Estimates, from a fitted model

# ML-estimated polycrystalline bulk modulus [GPa]; ML-estimated Debye temperature [K]; ML-estimated coefficient of thermal expansion [10⁻⁶/K]; ML-estimated formation enthalpy [eV/atom]; ML-estimated thermal conductivity [W/(m K)]
TiNbGaC 180 550 8 -0.72 26
Er$_2$Ti$_2$S$_7$ 80 320 13 -1.8 0.9
Fe$_2$W$_3$O$_8$ 150 380 6.4 -1.8 5.3
Ta$_2$PC 280 470 6.9 -0.8 36
Co0.5Rh0.5Ge 160 340 13 -0.38 7.7
Hf$_3$OsFe$_8$ 180 370 9 -0.25 13
Ti$_{0.9}$Ge$_{0.1}$O$_2$ 200 670 7.7 -3.1 4.1
BiRuSbO6 140 370 6.6 -1.4 4.7
EuSO$_4$ 76 370 12 -2.6 4.2
R$\bar{3}$ Ca$_{1.1}$Cu$_{0.987}$Fe$_{0.01}$Mn$_{0.002}$C$_2$O$_{5.901}$ 90 480 13 -1.9 4.3
Hg$_4$Te$_2$O$_7$(OH)$_2$ 43 170 19 -0.78 0.9
NdBi12Fe4 65 170 17 -0.04 2.4
BaTiTeO6 90 370 8 -2.5 3.3
FeSCl 30 260 19 -0.8 4.9
InSiMo 140 400 9 -0.20 12
R$\bar{3}$m NSc$_2$ 120 550 9 -1.5 25
ZrAs$_2$O$_7$ 74 430 0.1 -2.2 5.6
V$_2$F 150 440 12 -1.3 15
Na$_{0.4}$Li$_{3.6}$H$_8$N$_4$ 21 520 25 -0.46 2.9
Er0.5Tm1.5Ir2O7 190 350 6.7 -2.3 3.3
ordered OsTi$_{0.7}$Hf$_{0.3}$ (P2$_1$/m) 260 370 6.6 -0.69 45
cubic Fe3TbPb2O8 (Pn-3m) 110 340 7.6 -2.0 2.6
O11Pr2Se4 45 280 18 -1.9 1.5
SrZn(SiO$_3$)$_2$ 100 510 10 -3.0 2.9
FeNi$_2$H$_6$ 130 580 17 0.02 20
Rb$_4$Ga$_2$Se$_5$ 20 160 24 -1.2 0.75
ScGeTe$_3$ 32 190 13 -0.75 1.5
Ce$_2$N 69 250 10 -1.1 9
Zr0.98Ti0.02C0.98 220 710 7.2 -1.1 32
Sr(CoSb$_3$)$_4$ 90 290 12 -0.23 2.5
PbB$_2$Ge$_2$O$_8$ 80 430 8 -2.1 2.5
BaLu2O4 130 360 10 -3.6 2.5